A fitted model's guesses for materials that may not exist:

- tetragonal PtS(100)/rhombohedral Ba3As2O8(0001) heterointerface: ML-r2SCAN+rVV10 with HSE06 band edges VBO (PtS − Ba3As2O8) 3.05 eV
- orthorhombic LaYO3(100)/cubic SrTiO3(100) heterointerface: ML-r2SCAN+rVV10 with HSE06 band edges VBO (LaYO3 − SrTiO3) -0.13 eV
- thortveitite-type In2Si2O7(110)/cubic SrO(100) heterointerface: ML-r2SCAN+rVV10 with HSE06 band edges VBO (In2Si2O7 − SrO) -1.44 eV
- antifluorite Na2O(111)/monoclinic As2Te3(001) heterointerface: ML-r2SCAN+rVV10 with HSE06 band edges VBO (Na2O − As2Te3) -0.70 eV
- I4/mmm Sr4P2O(001) on Pm-3m RbAu(110): ML-r2SCAN+rVV10 with HSE06 band edges VBO (Sr4P2O − RbAu) -0.47 eV
- β-Lu2Si2O7(110)/cubic BaO(100) heterointerface, coincidence cell 2: ML-r2SCAN+rVV10 with HSE06 band edges VBO (Lu2Si2O7 − BaO) -1.64 eV
- I-42d AgAlTe2(110) on R-3m Ca2SbI(10-14), fit 3: ML-r2SCAN+rVV10 with HSE06 band edges VBO (AgAlTe2 − Ca2SbI) -0.42 eV
- cubic CuBr(110)/TiO2(100) [P42/mnm] heterointerface: ML-r2SCAN+rVV10 with HSE06 band edges VBO (CuBr − TiO2) 2.28 eV
- chalcopyrite AgAlTe2(101)/tetragonal AgLaOS(102) heterointerface: ML-r2SCAN+rVV10 with HSE06 band edges VBO (AgAlTe2 − AgLaOS) 0.43 eV
- Pnma SrCO3(001) on R-3m NaInS2(10-14): ML-r2SCAN+rVV10 with HSE06 band edges VBO (SrCO3 − NaInS2) -1.39 eV
- P4mm BaTiO3(100) on I-42m Cu2ZnSiTe4(110), fit 2: ML-r2SCAN+rVV10 with HSE06 band edges VBO (BaTiO3 − Cu2ZnSiTe4) -2.40 eV
- cubic GaN(110)/monoclinic TiS3(001) heterointerface: ML-r2SCAN+rVV10 with HSE06 band edges VBO (GaN − TiS3) -0.28 eV